Values estimated by a neural network for possibly hypothetical materials.

Calculations on InSeF (space group P4/nmm) with ML-r2SCAN yield a distance to the next conduction band of 1.4 eV. Calculations on HfTh7Zr4N16 (space group Cc) with ML-r2SCAN yield a distance to the next conduction band of 0.2 eV.